Surrogate-model predictions

* Co2Al9(001) [P21/c] on a Hf(10-11) [P63/mmc] substrate: surrogate r2SCAN+rVV10 work of separation 3.82 J/m²
* Sb(0001) on MgF2(101) (rutile structure): surrogate r2SCAN+rVV10 (remark: this method failed a lab check: a work of adhesion's change between two substrates) work of separation 0.24 J/m²
* film of Rh(111) on MgWO4(010): surrogate r2SCAN+rVV10 (remark: this method failed a lab check: a work of adhesion's change between two substrates) work of separation 0.86 J/m²
* MnO2(101) [P42/mnm] on a La2Si2O7(001) [P21/c] substrate: surrogate r2SCAN+rVV10 work of separation 1.58 J/m²
* SrTl(110) [Pm-3m] on a Na(100) [Im-3m] substrate: surrogate r2SCAN+rVV10 work of separation 0.66 J/m²
* ThGe(100) [Fm-3m] on a Cu2CdSiTe4(001) [I-42m] substrate: surrogate r2SCAN+rVV10 (remark: this method failed a lab check: work of separation) work of separation 1.22 J/m²
* film of Ag(001) on Ta2C(0001): surrogate r2SCAN+rVV10 (remark: this method has passed no lab check, and failed one on pairs that react) work of separation 3.27 J/m²
* MoB2(10-14) [R-3m] on a LaB6(111) [Pm-3m] substrate: surrogate r2SCAN+rVV10 work of separation 2.32 J/m²
* Ir3Si4(100) [Pnma] on a Ho(10-10) [P63/mmc] substrate: surrogate r2SCAN+rVV10 work of separation 4 J/m²
* TaAs2(20-1) [C2/m] on a HfTe3(001) [P21/m] substrate: surrogate r2SCAN+rVV10 work of separation 0.44 J/m²
* Ta2Ni(110) [I4/mcm] on a BaAg5(10-10) [P6/mmm] substrate: surrogate r2SCAN+rVV10 work of separation 2.87 J/m²
* Fm-3m Pd(111) on Fm-3m Ir2P(110): surrogate r2SCAN+rVV10 work of separation 3.7 J/m²
* Pd(111) [Fm-3m] on an YbSi2(11-20) [P6/mmm] substrate: surrogate r2SCAN+rVV10 work of separation 3.91 J/m²
* Pm-3m SrTiO3(100) on Cmc21 BaZnF4(010): surrogate r2SCAN+rVV10 work of separation 0.81 J/m²
* HfH2(101) [I4/mmm] on an Ag2BaGeS4(100) [I-42m] substrate: surrogate r2SCAN+rVV10 (remark: this method failed a lab check: work of separation) work of separation 0.88 J/m²
* Fe3Al(110) [Fm-3m] on a SnO2(110) [P42/mnm] substrate: surrogate r2SCAN+rVV10 (remark: this method failed a lab check: work of separation) work of separation 2.39 J/m²
* V3Sb(110) [Pm-3n] on a W2C(010) [Pbcn] substrate: surrogate r2SCAN+rVV10 work of separation 6.32 J/m²
* Cu(110) [Fm-3m] on a TlCl(100) [Pm-3m] substrate: surrogate r2SCAN+rVV10 (remark: this method failed a lab check: work of separation) work of separation 0.65 J/m²
* Pm-3m ScAl3(111) on I41md NbAs(001): surrogate r2SCAN+rVV10 work of separation 3.65 J/m²
* ZnGa2Te4(100) [I-4] on a SrSnO3(010) [Pnma] substrate: surrogate r2SCAN+rVV10 work of separation 0.43 J/m²
* Pm-3m YZn(111) on Pnma MgB4(100): surrogate r2SCAN+rVV10 (remark: this method failed a lab check: work of separation) work of separation 2.67 J/m²
* P6/mmm LaZn5(0001) on P21/c MoO2(010): surrogate r2SCAN+rVV10 work of separation 2.02 J/m²
* P-62m TaN(10-10) on P6222 NbGe2(0001): surrogate r2SCAN+rVV10 work of separation 3.74 J/m²
* BaZnOS(001) [Cmcm] on a ZrSe2(0001) [P-3m1] substrate: surrogate r2SCAN+rVV10 work of separation 0.35 J/m²